# Output of a DFT surrogate for real and hypothetical materials

Calculations on cubic BaTeF$_{6}$ (Fm$\bar{3}$m, no. 225) with ML-DFT-r2SCAN yield a hole mass of 2.5 m_e.

Calculations on tetragonal YRh$_{2}$GeCo (P4/nmm, no. 129) with ML-DFT-r2SCAN yield a bulk modulus of 160 GPa.

Calculations on Rb2Y2Bi2S (I4/mmm) with ML-r2SCAN+rVV10 yield a plasma frequency of 1.3 eV.

With ML-r2SCANh, we obtain for orthorhombic barium tetragermanate (Pca2$_{1}$, no. 29) a static dielectric constant of 10.

Calculations on the (11$\bar{2}$) surface of monoclinic CsY$_{5}$S$_{8}$ (C2/m, no. 12) with ML-r2SCAN+rVV10 yield a surface energy of 0.6 J/m².

With ML-r2SCAN+U and HSE06, we obtain for rhombohedral BiCr$_{3}$(NO$_{3}$)$_{4}$ (R32, no. 155) an electronic permittivity of 4.1.

Calculations on the Zr$_{0.6}$Be$_{0.4}$O$_{1.6}$/ML MoS$_{2}$ insulator-semiconductor interface with ML-r2SCAN with hybrid band edges (remark: a learned potential made the glass; this method failed a lab check) yield an electron barrier of 2.3 eV.

Calculations on the (001) surface of triclinic LaFeSi$_{2}$ (P$\bar{1}$, no. 2) with ML-DFT-r2SCAN yield a work function of 3.8 eV.

Calculations on I4/mmm Ba2PbO4(001) on P213 ZrOS(100) with ML-r2SCAN+rVV10 with HSE06 band edges yield a valence offset (film less substrate) of -1.3 eV.

With ML-r2SCAN, quasi-harmonic to first order, we obtain for Ba6Mg23Si (Fm-3m) a mean linear thermal expansion at 300 K by r2SCAN of 20 10⁻⁶/K.

With ML-DFT-r2SCAN, we obtain for the (310) surface of orthorhombic Sb$_{4}$Ru$_{8}$O$_{3}$ (Pnma, no. 62) a work function of 4.7 eV.

With an ML model of the study of a defect (r2SCAN+rVV10, against HSE06's band edges), we obtain for the H interstitial in tetragonal Cd$_{4}$Te$_{2}$SeS (I$\bar{4}$2m, no. 121) (remark: further charges may be stable) a defect's formation energy in mid-gap, under the growth that favours it of 1.3 eV.

Calculations on monoclinic Li$_{3}$Mo$_{5}$O$_{8}$ (C2, no. 5) with ML-DFT-r2SCAN yield an estimated band gap of 0.1 eV.

Calculations on amorphous Al48Si34La18 oxide with an ML model of a learned potential yield a density of 3.4 g/cm³.

Calculations on cubic Se (111) deposited on cubic In$_{2}$O$_{3}$ (110) with ML-r2SCAN+rVV10 (remark: this method failed a lab check) yield a work of separation of 0.8 J/m².

With ML-HSE06 with spin–orbit coupling, we obtain for the interface of In$_{0.1875}$Al$_{0.8125}$P with In$_{0.5}$Al$_{0.375}$Ga$_{0.125}$As$_{0.875}$P$_{0.125}$ on InP(001) (remark: this method failed a lab check) an electron barrier from the first layer into the second of 0.0 eV.